Approximate values: calculated results with some random noise added.

System: the nitrogen-magnesium pair (N_O–Mg_Zn) in wurtzite zinc oxide (P63mc); functional: approximate hybrid DFT (HSE06); metastable transition level ε(2+/+) measured down from the CBM: 2.6 eV.
If you need the metastable transition level ε(-/2-) measured down from the CBM for As on Si's site next to P on Si's site in α-quartz SiO2 (P3221) (remark: the host may rearrange around As_Si–P_Si(-2)), approximate hybrid DFT (HSE06) gives about 1.63 eV.
In approximate hybrid DFT (HSE06), the metastable transition level ε(2+/+) measured down from the CBM associated with the hydrogen-hydrogen pair (H_i–H_i) in ferroelectric orthorhombic hafnium oxide is about 1.00 eV.
In approximate hybrid DFT (HSE06), the metastable transition level ε(0/-) measured down from the CBM associated with the strontium-strontium pair (Sr_Hf–Sr_Hf) in monoclinic hafnium oxide (P21/c) (remark: the host may rearrange around Sr_Hf–Sr_Hf(0)) is 4.16 eV.
The approximate hybrid DFT (HSE06) number for the metastable transition level ε(4+/3+) measured down from the CBM of the nitrogen-arsenic pair (N_O–As_Ge) in rutile germanium dioxide (P42/mnm) (remark: As_Ge–N_O(+4) has rearranged away from the named sites; As_Ge–N_O(+4) may not be converged) is about 2.79 eV.
